# Values estimated by a neural network (not simulated directly)

Compound & Symmetry & Case & Method & Remark & Result \\
\hline
Ca2TiTe3 & C2/m, monoclinic & - & ML-HSE06 hybrid DFT & - & estimated band gap 1.37 eV \\
NaGe6Cl4 & Aea2, orthorhombic & - & ML-HSE06 hybrid DFT & - & estimated band gap 0.91 eV \\
C49 zirconium disilicide (021)/tetragonal strontium orthotitanate (110) & - & - & ML-r2SCAN+rVV10 & this method failed a lab check & work of separation 1.23 J/m² \\
amorphous aluminum germanium titanium oxynitride (Al0.53Ge0.37Ti0.1O0.922N0.542) & - & - & ML-HSE06 hybrid DFT & a learned potential made the glass & estimated gap with tail states 3.44 eV \\
1L tin disulfide/titanium disulfide interface & - & - & ML-r2SCAN+rVV10 & - & unrelaxed work of separation 0.23 J/m² \\
amorphous Fe66B30Cr4 & - & - & ML-r2SCAN meta-GGA & a learned potential made the glass & density 7.12 g/cm³ \\
Fe & Fm-3m & dilute W solute & ML-r2SCAN meta-GGA & - & heat of solution from its element 0.40 eV \\
Yb2Ta6C7 & P-3m1 & - & ML-r2SCAN meta-GGA & - & formation energy -0.65 eV/atom \\